# Learned estimates of DFT results for possibly hypothetical materials (not first-principles results)

Q: What does ML-r2SCAN+rVV10 give for Sr2GaBiSb (space group Pmmn)?
A: The volume-normalised absorption cross-section of a small spherical particle in water over 700–1350 nm is 6.9 μm²/μm³.

Task: estimate the ML-r2SCAN+rVV10 shifted to the HSE06 gap result for Cs2CuVTe4 (space group P-42m).
Answer: ideal solar cell efficiency for a 0.5 μm thick absorber with direct absorption only 24 %

Task: estimate the ML-DFT-r2SCAN result for Gd2MgSnO6 (space group R3).
Answer: energy of zero-point lattice vibrations 61 meV atom⁻¹

Task: estimate the ML-DFT-r2SCAN result for CdSrTa2O7 (space group Immm) (at 300 K).
Answer: median phonon lifetime (heat-carrying modes) 2.0 ps

Task: estimate the ML-r2SCAN+rVV10 result for Ca7ThTeC2Br14 (space group C2/m).
Answer: predicted direct band gap with SOC 2.5 eV

Q: What does ML-DFT-r2SCAN give for HfNb3O6 (space group R-3)?
A: The h⁺ polaron binding energy is 158 meV.

Q: What does ML-DFT-r2SCAN give for CuBe2InS4 (space group Pmn21)?
A: The predicted smallest direct band-gap energy E_g,dir is 2.0 eV.

Q: What does ML-r2SCAN+U give for Fr2NaPuI6 (space group Fm-3m)?
A: The predicted band-gap energy (incl. SOC) is 1.5 eV.

Q: What does ML-DFT-r2SCAN give for Sc3Co2Pd (space group P4/mmm)?
A: The electronic density of states at the Fermi level N(E_F) is 0.38 per eV per atom.

Task: estimate the ML-DFT-r2SCAN result for Al5Ga5Ge4Bi2 (space group Imm2).
Answer: minimal lattice thermal conductivity (k_min) 0.64 W/(m·K)

Task: estimate the ML-DFT-r2SCAN result for Ca2Ni2Si3 (space group C2/m).
Answer: interband ε_2 at 1.5 eV 16

Q: What does ML-DFT-r2SCAN give for Ca8Al3Ga3Ge2 (space group C2/m)?
A: The universal anisotropy factor A_U is 0.4.

Task: estimate the ML-r2SCAN shifted to the HSE06 gap result for Li6AsSe5I (space group Cc).
Answer: birefringence Δn at 589 nm 0.04

Task: estimate the ML-r2SCAN shifted to the HSE06 gap + SOC result for Ti2Rh2GaBi (space group I-42d).
Answer: direct optical absorption coefficient α at λ = 589 nm 44 per μm

Q: What does ML-DFT-r2SCAN give for CeMn2Si2 (space group I4/mmm)?
A: The average imaginary part of the interband relative permittivity (800–2500 nm) is 27.

Task: estimate the ML-r2SCAN+rVV10 result for the (100) surface of Nb2PtSe7 (space group C2/m).
Answer: half the trace of the surface stress tensor (tensile positive) 0.2 N/m

Q: What does ML-DFT-HSE06 give for LaSnNbO6 (space group P312)?
A: The optical index n is 2.0.

Task: estimate the ML-r2SCAN+U result for CrLiO3(OH) (space group Pmc21).
Answer: volume magnetization μ_0M 0.01 T

Task: estimate the ML-r2SCAN+rVV10 result for CsAu(110)/Cs2ZrCl6(110).
Answer: interface dipole Δ -0.5 eV

Task: estimate the ML-DFT-r2SCAN result for BaMnPtGe2 (space group I-4m2) (remark: probably metallic, and in good metals electrons carry most of the heat).
Answer: minimal lattice thermal conductivity (k_min) 0.59 W/(m·K)

Q: What does ML-DFT-r2SCAN give for CaInAlS4 (space group P4/nbm) (at 300 K)?
A: The percentage of lattice thermal conductivity from wave-like tunnelling is 10.

Task: estimate the ML-DFT-r2SCAN result for ScPt5Ge (space group Fmm2).
Answer: fraction of daylight transmitted by a 10-nm-thick film 14 %

Q: What does ML-DFT-r2SCAN give for MgIn4Sn3 (space group Immm)?
A: The interband ε_2 at 1 eV is 72.

Task: estimate the ML-DFT-r2SCAN result for Sr4Mg6In5Ir2Au6 (space group P-3m1).
Answer: interband ε_2 at 1 eV 35